Machine-learning estimates, not calculations

[estimated r2SCAN+rVV10] Ba2ZnN2(001) covered by Te(10-10): interfacial work of separation = 0.65 J/m2
[estimated r2SCAN+rVV10] Rh2P(111) covered by NdCd(110): interfacial work of separation = 2.93 J/m2
[estimated r2SCAN+rVV10] Si3Ge(112) [diamond structure (110)] covered by LiRhO2(0001): interfacial work of separation = 0.56 J/m2
[estimated r2SCAN+rVV10] LiO(10-12) covered by ErNiSb(110): interfacial work of separation = 3.2 J/m2
[estimated r2SCAN+rVV10] Pm-3m Pd3Sn(111) on P42/nmc HfO2(101) (remark: this method failed a lab check: work of separation): interfacial work of separation = 0.86 J/m2
[estimated r2SCAN+rVV10] CsGeI3(11-20) covered by Ti3InN(110) (remark: this method failed a lab check: work of separation): interfacial work of separation = 2.39 J/m2
[estimated r2SCAN+rVV10] I4/mmm Y2BiO2(101) on Cmcm CrB(010): interfacial work of separation = 1.86 J/m2
[estimated r2SCAN+rVV10] HfN(100) covered by La2BiO2(101): interfacial work of separation = 1.49 J/m2